Properties predicted by machine learning for known or invented materials (not first-principles results).

When orthorhombic F$_6$Ge$_2$O$_9$TiTl$_4$ (Cmcm, no. 63) is calculated with ML-r2SCAN + spin-orbit coupling, the energy separation of the spin-split valence bands is 0.00 meV. We ran ML-r2SCAN + spin-orbit coupling on Be6Zn2Te3Se5 (Cc) and found that its energy separation of the spin-split valence bands is 0.05 meV. When AgMgScF6 (P-31c) is calculated with ML-r2SCAN + spin-orbit coupling, the energy separation of the spin-split valence bands is 0.00 meV. When tetragonal CuI$_2$Li (I-42d, no. 122) is calculated with ML-r2SCAN + spin-orbit coupling, the energy separation of the spin-split valence bands is 0.07 meV. We ran ML-r2SCAN + spin-orbit coupling on cubic O$_3$Pb$_2$Rb$_2$ (I2$_1$3, no. 199) and found that its energy separation of the spin-split valence bands is 1.07 meV. We ran ML-r2SCAN + spin-orbit coupling on tetragonal NaSb (I4cm, no. 108) and found that its energy separation of the spin-split valence bands is 10.32 meV. We ran ML-r2SCAN + spin-orbit coupling on Ru(CO)6(LiF4)2 (I4/m) and found that its energy separation of the spin-split valence bands is 0.00 meV. When monoclinic CoNaO$_8$W$_2$ (C2/c, no. 15) is calculated with ML-r2SCAN + spin-orbit coupling, the energy separation of the spin-split valence bands is 0.00 meV. We ran ML-r2SCAN + spin-orbit coupling on trigonal Ag$_3$KO$_8$Te$_2$ (P-3m1, no. 164) and found that its energy separation of the spin-split valence bands is 0.00 meV. When monoclinic As$_2$Cs$_2$HgNa$_2$ (C2/c, no. 15) is calculated with ML-r2SCAN + spin-orbit coupling, the energy separation of the spin-split valence bands is 0.00 meV. When orthorhombic oxovanadium(V) phosphate (Pna2$_1$, no. 33) is calculated with ML-r2SCAN + spin-orbit coupling, the energy separation of the spin-split valence bands is 0.01 meV. When trigonal K$_3$NdO$_6$Sb$_2$ (P-3m1, no. 164) is calculated with ML-r2SCAN + spin-orbit coupling, the energy separation of the spin-split valence bands is 0.00 meV. We ran ML-r2SCAN + spin-orbit coupling on monoclinic As$_2$O$_8$SrZn$_2$ (P2$_1$/c, no. 14) and found that its energy separation of the spin-split valence bands is 0.00 meV. When K6In5SnI13 (C2/m) is calculated with ML-r2SCAN + spin-orbit coupling, the energy separation of the spin-split valence bands is 0.00 meV. We ran ML-r2SCAN + spin-orbit coupling on tetragonal AgLa$_5$Te$_8$ (I-4, no. 82) and found that its energy separation of the spin-split valence bands is 0.00 meV. When orthorhombic Cs$_2$O$_8$SnTa$_2$ (P2$_1$2$_1$2$_1$, no. 19) is calculated with ML-r2SCAN + spin-orbit coupling, the energy separation of the spin-split valence bands is 1.58 meV.